ML-HSE06 with spin–orbit coupling predicts that the junction between CdSe₀.₁₈₇₅S₀.₈₁₂₅ and GaSb₀.₉₃₇₅As₀.₀₆₂₅ grown on InAs(001) (remark: this method failed a lab check) has a valence band offset (CdS₀.₈₁₂₅Se₀.₁₈₇₅ relative to GaAs₀.₀₆₂₅Sb₀.₉₃₇₅) of -1.69 eV.

ML-r2SCAN gives Y₈Pd₁₀RhAu₂ (P3m1, trigonal) a resistivity ρ at 300 K of 29.6 uOhm cm.

ML-r2SCAN predicts that Co₂AlSi₂ (P3̄m1, trigonal) has an elastic shear modulus of 112 GPa.

ML-r2SCAN predicts that LiTlSiF6 (R3) has a predicted band-gap energy of 6.24 eV.

ML-RPBE predicts that the (010) face of SrCuGe (P2/m, monoclinic) has a RPBE ΔE_ads(*Cl) of -2.32 eV.

ML-r2SCAN+rVV10 with HSE06 band edges predicts that an Al-on-Zn substitution in Cu₂ZnGeTe₃S (Cm, monoclinic) (in the growth regime where the defect forms most readily) (remark: further charges may be stable) has a defect formation energy with E_F halfway between the VBM and CBM of 0.82 eV.

ML-r2SCAN+rVV10 predicts that the (100) face of Pr₅As₄Br (I4/m, tetragonal) has a workfunction of 3.03 eV.

ML-r2SCAN+rVV10 predicts that Ca₅GeP₂ (C2/c, monoclinic) has an electron effective mass m* of 0.47 mₑ.

ML-PBEsol predicts that Ta₂Nb₅W (I4/mmm, tetragonal) has a compression modulus of 202 GPa.

ML-r2SCAN gives NaTa2AgP6O21 (P21/c) a ΔE_f of -2.44 eV/atom.

ML-r2SCAN+rVV10 gives I4₁/amd Sn(101) on top of P6₃/mmc Ti₃SiC₂(0001) (remark: this method failed a lab check) a work of separation of 3.27 J m⁻².

ML-r2SCAN gives the (100) face of Zn₂Cr₆Si₂Ge₃ (P4̄m2, tetragonal) a workfunction of 4.46 eV.

ML-r2SCAN predicts that a dilute Al solute in In (I4/mmm) has an enthalpy of dissolution of the solute from its elemental form of 0.55 eV.

ML-r2SCAN gives NaLi₂Ag₃F₁₂ (Pmmm, orthorhombic) a compression modulus of 33.1 GPa.

ML-r2SCAN predicts that NbPt9Ga2 (P4/mmm) has a ΔE_f of -0.58 eV/atom.

ML-r2SCAN predicts that the Os–Tm antisite pair in TmOsP (P6̄2m, hexagonal) (charge: 0) has a defect formation energy E_form of a closely spaced antisite pair of 4.84 eV.